Properties predicted by machine learning for possibly hypothetical materials:

With ML-r²SCAN+U, we obtain for monoclinic Li2CrO3 (C2/c) a vib. free energy (50 K) of 76 meV/atom.
With ML-r2SCAN meta-GGA, we obtain for trigonal ZnBPO5 (P3_221) a vib. free energy (50 K) of 104 meV/atom.